Within ML-r2SCAN, MnTi3 (Pm-3m, no. 221) is found to have a cohesive energy of 4.37 eV atom⁻¹.
ZrNb10N (P4/nmm, no. 129) was studied in ML-r2SCAN, where its cohesive energy equals 6.54 eV atom⁻¹.
Sr3OSe2 (C2/c, no. 15) was studied in ML-r²SCAN+rVV10, where its cohesive energy equals 4.84 eV atom⁻¹.
Within ML-r2SCAN, La6Zn7In3AgIr (Pmm2, no. 25) is found to have a cohesive energy of 3.34 eV atom⁻¹.